Rough figures, taken from calculations and perturbed at random.

This section concerns a vertical W$_{0.25}$Mo$_{0.75}$Te$_2$/WS$_2$ heterostructure of monolayers, whose conduction-band offset (Mo$_{0.75}$W$_{0.25}$Te$_2$ minus WS$_2$) in approximate r2SCAN+rVV10 with HSE06 band edges is about 0.36 eV.
For a vertical SrFI/WSe$_2$ heterostructure of monolayers, approximate r2SCAN+rVV10 with HSE06 band edges gives the conduction-band offset (SrFI minus WSe$_2$) as about 2.0 eV.
Q: What is the approximate r2SCAN+rVV10 with HSE06 band edges conduction-band offset (CdPSe$_3$ minus MoSi$_2$N$_4$) for CdPSe3 on MoSi2N4? A: about -0.02 eV.
For a vertical ZrNCl/MoS$_2$ heterostructure of monolayers, approximate r2SCAN+rVV10 with HSE06 band edges gives the conduction-band offset (ZrNCl minus MoS$_2$) as about -0.3 eV.
This section concerns ZrNI on BiTeI, whose conduction-band offset (ZrNI minus BiTeI) in approximate r2SCAN+rVV10 with HSE06 band edges is about 0.8 eV.
Here the conduction-band offset (MoS$_2$ minus WS$_2$) for a vertical MoS$_2$/WS$_2$ heterostructure of monolayers is given by approximate r2SCAN+rVV10 with HSE06 band edges as -0.39 eV.
The approximate r2SCAN+rVV10 with HSE06 band edges prediction for the conduction-band offset (GeBi$_2$Te$_4$ minus BiTeCl) of GeBi2Te4 on BiTeCl (remark: unreliable, as it has next to no gap) is 0.5 eV.
Our approximate r2SCAN+rVV10 with HSE06 band edges estimate of the conduction-band offset (Mo$_{0.5}$W$_{0.5}$Se$_2$ minus WSe$_2$) for a vertical W$_{0.5}$Mo$_{0.5}$Se$_2$/WSe$_2$ heterostructure of monolayers is -0.47 eV.
